| compound | space group | functional | remark | minimum phonon thermal conductivity [W/(m·K)] |
|---|---|---|---|---|
| PdAuAl4 | P4/mmm, #123 | ML-r²SCAN | probably metallic, and in good metals electrons carry most of the heat | 0.831 |
| Ca2Cu3ZnGa4 | P-4m2, #115 | ML-r²SCAN | probably metallic, and in good metals electrons carry most of the heat | 0.750 |
| Ti2RhCu | P21/m, #11 | ML-r²SCAN | probably metallic, and in good metals electrons carry most of the heat | 1.01 |
| YIrSn11 | C2/m, #12 | ML-r²SCAN | probably metallic, and in good metals electrons carry most of the heat | 0.417 |